We take the ML-estimated highest phonon frequency of FeCu2SiSnSe6 to be 440 cm⁻¹.
We take the ML-estimated room-temperature thermal conductivity of PtSnNb to be 1.37 W/m·K.